Compound, Symmetry, Case, Method, Remark, Result
Fm-3m LiF(100) on P4/nmm TaMoN(001), -, -, ML-r2SCAN+rVV10, this method failed a lab check, work of interfacial separation 0.73 J/m²
HoP2H11C8O7, C2, -, ML-r2SCAN+rVV10, -, ΔH_f -0.93 eV per atom
PaBr11, P-1, -, ML-HSE06, -, predicted band-gap energy 2.67 eV
Ca2MnO5(OH), Pmn21, -, "ML-r2SCAN, quasi-harmonic to first order", -, average linear CTE at 300 K (r2SCAN) 13.7 10⁻⁶/K
In0.5Ga0.5As0.9375Sb0.0625/InP heterojunction on a (001) In0.1875Al0.8125Sb substrate, -, -, ML-HSE06 + SOC, this method failed a lab check, barrier height for electrons going from In0.5Ga0.5As0.9375Sb0.0625 to InP 0.43 eV
Sc3Pd2, Cmmm, (111) surface, ML-r2SCAN, -, work function φ 3.29 eV
CaMg19Be4Al4P20, I-4m2, -, ML-HSE06, -, predicted band-gap energy 1.90 eV
WS2(0001)/PdF4(110), -, -, ML-r2SCAN+rVV10 with HSE06 band edges, -, barrier height for holes going from WS2 to PdF4 1.88 eV